# Machine-learning estimates for materials that may not exist

Q: What does ML-r2SCAN+rVV10 with HSE06 band edges give for the fcc aluminum(111)/cubic scandium oxide (110) interface (remark: this method failed a lab check)?
A: The electron barrier height is 1.2 eV.

Q: What does ML-r2SCAN+rVV10 with HSE06 band edges give for the B20 PdGa(100)/orthorhombic La$_2$TiO$_5$(001) interface (remark: this method failed a lab check)?
A: The electron barrier height is 1.7 eV.